Surrogate-model predictions

Crystal; Theory; Separation work [J/m^2]
film of tetragonal platinum manganese (001) on titanium disilicide (001) [Fddd]; surrogate r²SCAN+rVV10; 3.6